{"compound": "amorphous Ga0.9Sc0.1O1.5 on 4H-SiC", "method": "ML-r2SCAN with hybrid band edges", "remark": "a learned potential made the glass; this method failed a lab check", "CBO (Ga0.9Sc0.1O1.5 relative to 4H-SiC) [eV]": -0.8}
{"compound": "a-Sm0.9Al0.1O1.09N0.27 on GaN", "method": "ML-r2SCAN with hybrid band edges", "remark": "a learned potential made the glass; this method failed a lab check; 4f levels left out", "CBO (Sm0.9Al0.1O1.09N0.27 relative to GaN) [eV]": 1.0}
{"compound": "a-Ga0.5Si0.5O1.27N0.32 on GaN", "method": "ML-r2SCAN with hybrid band edges", "remark": "a learned potential made the glass; this method failed a lab check", "CBO (Ga0.5Si0.5O1.27N0.32 relative to GaN) [eV]": 1.8}
{"compound": "a-Ta0.7Sc0.3O2.2 on GaN", "method": "ML-r2SCAN with hybrid band edges", "remark": "a learned potential made the glass; this method failed a lab check", "CBO (Ta0.7Sc0.3O2.2 relative to GaN) [eV]": 1.5}
{"compound": "a-Y0.9Zr0.1O1.55 on GaN", "method": "ML-r2SCAN with hybrid band edges", "remark": "a learned potential made the glass; this method failed a lab check", "CBO (Y0.9Zr0.1O1.55 relative to GaN) [eV]": 1.4}
{"compound": "amorphous Nd0.8Ta0.2O1.7 on monolayer WS2", "method": "ML-r2SCAN with hybrid band edges", "remark": "a learned potential made the glass; this method failed a lab check; 4f levels left out", "CBO (Nd0.8Ta0.2O1.7 relative to WS2) [eV]": 3.1}
{"compound": "a-Si0.7Al0.3O1.13N0.48 on GaN", "method": "ML-r2SCAN with hybrid band edges", "remark": "a learned potential made the glass; this method failed a lab check", "CBO (Si0.7Al0.3O1.13N0.48 relative to GaN) [eV]": 3.2}
{"compound": "a-GaAlO3 on GaN", "method": "ML-r2SCAN with hybrid band edges", "remark": "a learned potential made the glass; this method failed a lab check", "CBO (GaAlO3 relative to GaN) [eV]": 1.3}